{"formula": "Y₅Sn₃ deposited on BAs (001)", "xc": "ML-DFT (r2SCAN)", "interface energy [J/m²]": -0.30}
{"formula": "AgI (112̄0) surface", "sg": "P6₃mc, No. 186", "xc": "ML-DFT (r2SCAN)", "ionization potential [eV]": 6.04}
{"formula": "CuAu(101) on PbWO4(101) (scheelite structure)", "xc": "ML-r2SCAN+rVV10 with HSE06 band edges", "electron barrier [eV]": 2.18}
{"formula": "Ca3BiP", "sg": "Pm-3m", "xc": "ML-r2SCAN+rVV10", "electron effective mass [m_e]": 0.206}
{"formula": "Sc₂Ti₂O₃", "sg": "C2/m, No. 12", "xc": "ML-DFT (r2SCAN)", "resistivity at 300 K [μΩ cm]": 66}
{"formula": "SrZr₅N₇", "sg": "Cmcm, No. 63", "xc": "ML-DFT (r2SCAN)", "shear modulus [GPa]": 118}
{"formula": "monolayer SnSe supported on RuAl (110)", "xc": "ML-r2SCAN+rVV10 with HSE06 band edges", "remark": "this method failed a lab check", "electron barrier [eV]": 0.69}
{"formula": "ZnHfH₆", "sg": "R3̄, No. 148", "xc": "ML-DFT (r2SCAN)", "formation energy [eV/atom]": -0.15}
{"formula": "Y₆ReNi₂Ir (010) surface", "sg": "C2/m, No. 12", "xc": "ML-RPBE", "adsorption energy of N by RPBE [eV]": -1.82}
{"formula": "Mg₂CdSe₃", "sg": "Pccn, No. 56", "xc": "ML-r2SCAN+rVV10", "predicted band gap [eV]": 2.51}
{"formula": "Ta₀.₃₈Si₀.₃₂Al₀.₃O₁.₈₃₃N₀.₁₃₈ glass", "xc": "ML-DFT (r2SCAN)", "remark": "a learned potential made the glass", "formation energy [eV/atom]": -2.82}
{"formula": "SrCu2O4", "sg": "Pnma", "case": "(100) surface, from the bulk band edges", "xc": "ML-DFT (r2SCAN)", "ionization potential [eV]": 5.14}
{"formula": "β-(Al₀.₆₂₅Ga₀.₃₇₅)₂O₃/β-Y₁.₂₅In₀.₂₅Ga₀.₅O₃ interface (substrate: β-Al₀.₇₅In₀.₂₅GaO₃(001))", "xc": "an ML model of a dielectric-dependent hybrid+SOC", "remark": "this method failed a lab check", "hole barrier from the first layer into the second [eV]": -0.20}
{"formula": "La", "sg": "P6₃/mmc, No. 194", "case": "isolated Al solute atom", "xc": "ML-DFT (r2SCAN)", "heat of solution from its element [eV]": -0.65}
{"formula": "CaSiO₃", "sg": "Pnma, No. 62", "case": "T/K = 300", "xc": "ML-r2SCAN+U", "isotopically pure lattice thermal conductivity [W/(m K)]": 11.5}
{"formula": "a-SiO₂–crystalline Ag interface", "xc": "ML-DFT (r2SCAN)", "remark": "a learned potential made the glass; this method failed a lab check", "effective work function [eV]": 4.13}
{"formula": "SrO (100) surface", "sg": "P4₂/mnm, No. 136", "case": "from the bulk band edges", "xc": "ML-hybrid DFT (HSE06)", "ionization potential [eV]": 4.33}
{"formula": "Zn", "sg": "P6₃/mmc, No. 194", "case": "isolated Sn solute atom", "xc": "ML-DFT (r2SCAN)", "heat of solution from its element [eV]": 0.80}
{"formula": "Nb₃Te (100)/InGaN₂ (010) [wurtzite (10-10)] Schottky contact", "xc": "ML-r2SCAN+rVV10 with HSE06 band edges", "remark": "this method failed a lab check", "electron barrier [eV]": -0.12}
{"formula": "LaNbO₄", "sg": "C2/c, No. 15", "case": "H interstitial defect", "xc": "ML-DD-RSH-CAM", "remark": "further charges may be stable", "transition level above valence band (0/-1) [eV]": 5.15}
{"formula": "RbAlF₄ (100)/Bi (0001) interface", "xc": "ML-r2SCAN+rVV10", "remark": "this method failed a lab check", "work of separation [J/m²]": 0.24}
{"formula": "VNi₂ deposited on O-terminated diamond (111)", "xc": "ML-r2SCAN with HSE06 band edges", "remark": "this method failed a lab check", "electron barrier [eV]": 3.26}
{"formula": "SrGa₄ (112)/ZrIr₃ (100) interface", "xc": "ML-r2SCAN+rVV10", "remark": "this method failed a lab check", "work of separation [J/m²]": 4.05}
{"formula": "Si₀.₈₆P₀.₁₄O₀.₄₀₉N₁.₁₀₇ glass", "xc": "ML-r2SCAN+rVV10", "remark": "a learned potential made the glass", "density [g/cm³]": 2.94}
{"formula": "LuCoAl", "sg": "Amm2, No. 38", "xc": "ML-DFT (r2SCAN)", "formation energy [eV/atom]": -0.39}
{"formula": "Ge₂₂Si₂₅S₅₃ glass", "xc": "an ML model of a learned potential", "density [g/cm³]": 2.34}
{"formula": "Y11GaW12O48", "sg": "Cm", "case": "at 300 K", "xc": "ML-r2SCAN+U", "isotopically pure lattice thermal conductivity [W/(m K)]": 4.5}
{"formula": "MgZrO₃", "sg": "Imma, No. 74", "xc": "ML-DFT (r2SCAN)", "remark": "without LO-TO splitting", "highest zone-center phonon [cm-1]": 741}
{"formula": "β-Al₀.₇₅In₀.₂₅GaO₃/β-(Al₀.₂₅Ga₀.₇₅)₂O₃ interface (substrate: β-Ga₂O₃(010))", "xc": "an ML model of a dielectric-dependent hybrid+SOC", "remark": "this method failed a lab check", "hole barrier from the first layer into the second [eV]": -0.06}
{"formula": "RbInOF₃", "sg": "Pbam, No. 55", "xc": "ML-r2SCAN+U", "electron effective mass [m_e]": 0.85}
{"formula": "Li₄UO₅", "sg": "I4/m, No. 87", "case": "H interstitial defect", "xc": "ML-hybrid DFT (HSE06)", "remark": "further charges may be stable", "transition level above valence band (+1/0) [eV]": 2.52}
{"formula": "monolayer phosphorene supported on RuO₂ (110)", "xc": "ML-r2SCAN+rVV10 with HSE06 band edges", "remark": "this method failed a lab check", "electron barrier [eV]": 0.35}